Surrogate-model predictions

Calculations on the TmIn3(111)/LaZn5(0001) interface with estimated r²SCAN+rVV10 yield a W_sep of 2.18 J/m².

Calculations on the NbAs2(001)/AlInAs2(100) [zincblende (110)] interface with estimated r²SCAN+rVV10 (remark: this method failed a lab check: work of separation) yield a W_sep of 1.52 J/m².

Calculations on the Pd(100)/IrGe(001) interface with estimated r²SCAN+rVV10 yield a W_sep of 3.58 J/m².

With estimated r²SCAN+rVV10, we obtain for R-3m RbLuSe2(0001) on Fm-3m Cs2PtCl6(111) a W_sep of 0.38 J/m².

Calculations on the tetragonal PbTiO3(100)/TeO2(100) interface with estimated r²SCAN+rVV10 yield a W_sep of 1.12 J/m².

Calculations on the TmIn3(111)/BaNbO3(111) interface with estimated r²SCAN+rVV10 yield a W_sep of 2.3 J/m².

With estimated r²SCAN+rVV10, we obtain for the Ir(110)/CuCrO2(1-102) interface (remark: this method failed a lab check: work of separation) a W_sep of 2.23 J/m².

Calculations on the AgCl(100)/SrMg2Sb2(0001) interface with estimated r²SCAN+rVV10 yield a W_sep of 1.03 J/m².

Calculations on the CoGa(110)/Ni(100) interface with estimated r²SCAN+rVV10 yield a W_sep of 3.99 J/m².

Calculations on P6/mmm LaGa2(10-12) on Im-3m Ra(110) with estimated r²SCAN+rVV10 yield a W_sep of 1.42 J/m².

Calculations on the ScGe(111)/TlCl(110) interface with estimated r²SCAN+rVV10 (remark: this method failed a lab check: work of separation) yield a W_sep of 0.82 J/m².

Calculations on the TaRu(111)/ScPd3(110) interface with estimated r²SCAN+rVV10 yield a W_sep of 4.71 J/m².

Calculations on the Ta2N(10-10)/PdHg(101) interface with estimated r²SCAN+rVV10 yield a W_sep of 2.78 J/m².

Calculations on Ce(001) on ZrSi2(001) (C49 structure) with estimated r²SCAN+rVV10 (remark: this method has passed no lab check, and failed one on pairs that react) yield a W_sep of 2.68 J/m².

Calculations on Fm-3m Na2Se(110) on R-3m CdCl2(0001) with estimated r²SCAN+rVV10 yield a W_sep of 0.19 J/m².

With estimated r²SCAN+rVV10, we obtain for the Pd3S(001)/InTe(100) interface a W_sep of 1.95 J/m².

With estimated r²SCAN+rVV10, we obtain for the PdCoO2(0001)/Li2AgSb(110) interface (remark: this method failed a lab check: work of separation) a W_sep of 3.07 J/m².

With estimated r²SCAN+rVV10, we obtain for the Mo2C(101)/TaB2(0001) interface a W_sep of 4.82 J/m².

With estimated r²SCAN+rVV10, we obtain for the KSmS2(10-14)/hexagonal BN(0001) interface a W_sep of 0.24 J/m².

Calculations on the YZn(111)/hexagonal MoS2(0001) interface with estimated r²SCAN+rVV10 (remark: this method failed a lab check: work of separation) yield a W_sep of 1.43 J/m².

With estimated r²SCAN+rVV10, we obtain for the Ca(100)/MgAg(111) interface a W_sep of 1.78 J/m².

With estimated r²SCAN+rVV10, we obtain for Pnma ZrGe(001) on I4/mmm NbPd3(101) a W_sep of 3.55 J/m².

With estimated r²SCAN+rVV10, we obtain for R-3m HgIn(01-12) on Cmcm ZrSi2(001) a W_sep of 1.45 J/m².

Calculations on the ScS(100)/HfIr3(110) interface with estimated r²SCAN+rVV10 yield a W_sep of 3.07 J/m².

Calculations on Pa-3 PdAs2(111) on P63mc CdS(0001)A with estimated r²SCAN+rVV10 (remark: this method failed a lab check: work of separation) yield a W_sep of 1.07 J/m².

With estimated r²SCAN+rVV10, we obtain for the HoHg(111)/CrO2(101) interface a W_sep of 4.31 J/m².

Calculations on the Ge(110)/RhF3(10-14) interface with estimated r²SCAN+rVV10 yield a W_sep of 2.56 J/m².

With estimated r²SCAN+rVV10, we obtain for the YOF(0001)/AlP(111)A interface a W_sep of 1.16 J/m².

With estimated r²SCAN+rVV10, we obtain for the Cu3Ge(001)/Cs(110) interface a W_sep of 1.01 J/m².

Calculations on the LuRh2(100)/Ru5Si3(010) interface with estimated r²SCAN+rVV10 yield a W_sep of 4.44 J/m².

Calculations on the LaPd3(110)/hexagonal CdS(11-20) interface with estimated r²SCAN+rVV10 (remark: this method failed a lab check: work of separation) yield a W_sep of 1.55 J/m².

With estimated r²SCAN+rVV10, we obtain for the Ba2ZnAs2(010)/Ca3PN(100) interface a W_sep of 0.75 J/m².